Surrogate-model predictions

ML-predicted HSE06 gives P substituting for Si immediately neighbouring Sr substituting for Zr in zircon (ZrSiO4) a binding energy (positive if they attract) (P_Si(+1) + Sr_Zr(-2) → P_Si–Sr_Zr(-1)) of 0.9 eV. surrogate HSE06 predicts that interstitial Li and the O interstitial side by side in hexagonal La2O3 has a binding energy (positive if they attract) (Li_i(-1) + O_i(-2) → Li_i–O_i(-3)) of 0.26 eV. ML-estimated HSE06 gives Sb on Ge's site next to interstitial Be in alpha-Ge a binding energy of the pair in charge state +1 of 0.35 eV. surrogate HSE06 predicts that boron substituting for silicon paired with interstitial oxygen in α-quartz SiO2 has an energy released by the reaction B_Si(-1) + O_i(-2) → B_Si–O_i(-3) of -1.65 eV.